Surrogate-model predictions

rhombohedral B6P(0001) with a rhombohedral Ti8C5(0001) overlayer by ML-estimated r2SCAN+rVV10 (remark: this method failed a lab check: work of separation) → work of separation per unit area 5.88 J/m²
trigonal SrMg2Sb2(0001) with an orthorhombic SrCaSi(001) overlayer by ML-estimated r2SCAN+rVV10 → work of separation per unit area 1.29 J/m²
Im-3m Mo(111) on P63mc Ru7B3(0001) by ML-estimated r2SCAN+rVV10 → work of separation per unit area 5.64 J/m²
hexagonal YCu5(10-10) with an A15 Nb3Au(110) overlayer by ML-estimated r2SCAN+rVV10 → work of separation per unit area 3.5 J/m²
F-43m ErNiSb(110) on P63/mmc LiO(10-12) by ML-estimated r2SCAN+rVV10 → work of separation per unit area 3.2 J/m²
R-3c GaF3(0001) on P-3m1 CaMg2N2(0001) by ML-estimated r2SCAN+rVV10 → work of separation per unit area 0.91 J/m²
hexagonal Ru(0001) with an orthorhombic NiGe(101) overlayer by ML-estimated r2SCAN+rVV10 → work of separation per unit area 3.97 J/m²
orthorhombic Zr3AlN(001) with a tetragonal Ta2Si(101) overlayer by ML-estimated r2SCAN+rVV10 → work of separation per unit area 3.32 J/m²